formula; space group; system; theory; tensile surface stress averaged over directions [N/m]
Tc6GeSi; P4/mmm; (101) surface; ML-DFT-r2SCAN; 2.66
BaTi4(PO4)6; R-3; (10-14) surface; ML-DFT-r2SCAN; 0.47
Y₃Ag₄Rh₄; No. 71; (010) surface; ML-DFT-r2SCAN; 1.37
LaMg₂AlZn₄Ge₅Ir₂; No. 70; (113) surface; ML-DFT-r2SCAN; 1.32